Calculated results with some random noise added

Formula	System	Theory	Remark	E_bind (neutral pair from neutral constituents, positive means attraction) [eV]
monoclinic hafnium dioxide	Ba substituting for Hf paired with interstitial Cu (Ba_{Hf}–Cu_{i})	approximate HSE06	the host may rearrange around Ba_Hf(0)	5.7